A fitted model's guesses:

Calculations on amorphous W61Na39 oxide with ML-r2SCAN+rVV10 (remark: a learned potential made the glass) yield an energy of formation from the elements of -2.31 eV atom⁻¹.